Rough figures, taken from calculations and perturbed at random.

Applied to orthorhombic Mg₂PN₃(100) deposited on orthorhombic YScO₃(110), approximate r2SCAN+rVV10 with HSE06 band edges gives the valence offset (film less substrate) as about 2.51 eV.
Here the partition energy (inside Al0.5Ga0.5As less inside GaAs) for In_Al or In_Ga at the Al₀.₅Ga₀.₅As/GaAs(001) interface (1.56·10¹⁴ at./cm²) is given by approximate DFT (r2SCAN) as -0.10 eV.
Note that the approximate hybrid DFT (HSE06) binding energy (positive if they attract) (between neutral defects) for Be on Al's site next to Sc on Al's site in wurtzite AlN (P63mc) is about 0.52 eV.
Applied to a cadmium–fluorine defect pair (Cd_{Ga}–Fᵢ) in hexagonal GaN (remark: Cd_Ga–F_i can rearrange into a lower defect; F_i can rearrange into a lower defect), approximate hybrid DFT (HSE06) gives the binding energy (positive if they attract) (Fermi level at mid-gap) as about -0.39 eV.
In the approximate r2SCAN+rVV10 with HSE06 band edges description of the hexagonal WB₂(0001)/trigonal CaZn₂As₂(0001) contact (remark: this method failed a lab check: a barrier's change between two metals on one substrate), the electron barrier is about 0.69 eV.
System: MgBr2 on HfS2; functional: approximate r2SCAN+rVV10 with HSE06 band edges; electron barrier from the lower sheet into the upper: 3.02 eV.
With approximate DFT (r2SCAN), the lowest energy found relative to the nearest pair (charge -1, 3.26 Å apart) for a fluorine–magnesium defect pair (F_{O}–Mg_{Hf}) in ferroelectric orthorhombic HfO₂ is 0.4 eV.
In the case of the cubic TbHg(110)/orthorhombic AlGaN₂(100) [wurtzite (11-20)] contact (remark: this method failed a lab check: a barrier's change between two metals on one substrate; 4f levels left out), the hole barrier from approximate r2SCAN+rVV10 with HSE06 band edges is about 2.19 eV.
Density functional theory with approximate hybrid DFT (HSE06) puts the migration barrier (in all three dimensions) for Arᵢ diffusion in zinc-blende ZnS (F4̄3m, cubic, q = 0) (remark: The lowest form's or the saddle's largest moves, in the smaller cell and then in HSE06, add up to over 0.8 Å, so HSE06's value is less sure) at 0.27 eV.
